These calculated values have been blurred a little, so none is exact

Within approximate HSE06, Ca on Al's site next to Li on Al's site in wurtzite AlN [P63mc] is found to have a (2-/3-) defect level above the top of the valence band of 2.72 eV.